Estimated by a model fitted to DFT

Al2O3 (space group R-3c), Br migration by the vacancy mechanism, corundum, on O's site, paired with a vacancy of O, charge +1
functional: estimated HSE06 hybrid DFT
migration barrier: 4.73 eV